# Learned estimates of DFT results for materials that may not exist (not first-principles results)

- Hf₂Ti₂SiN₃ (space group Pm3̄m, cubic): ML-PBEsol + spin-orbit coupling resistivity at 300 K 39.0 μΩ cm
- TiZn12 (space group I4/mmm): ML-r2SCAN meta-GGA resistivity at 300 K 15.8 μΩ cm
- Al3Ga2Pd3 (space group Ccce): ML-PBEsol + spin-orbit coupling resistivity at 300 K 16.6 μΩ cm
- Ca₂InN₂ (space group C2/m, monoclinic): ML-r2SCAN meta-GGA resistivity at 300 K 53 μΩ cm
- ScU6Si8Ni10Ag (space group Fm-3m): ML-r2SCAN meta-GGA resistivity at 300 K 146 μΩ cm
- Rh₃Al₁₆ (space group C222, orthorhombic): ML-r2SCAN meta-GGA resistivity at 300 K 35.4 μΩ cm
- YFeCoSi₂ (space group I4̄m2, tetragonal): ML-r2SCAN meta-GGA resistivity at 300 K 12.1 μΩ cm
- MoFeLu (space group P6̄2m, hexagonal): ML-r2SCAN meta-GGA resistivity at 300 K 86 μΩ cm